# Neural-network predictions for known or invented materials

molybdenum disilicide-type MoSi2(101)–Mo(110) interface by ML-r2SCAN+rVV10 (remark: this method failed a lab check) → work of separation 4.60 J/m²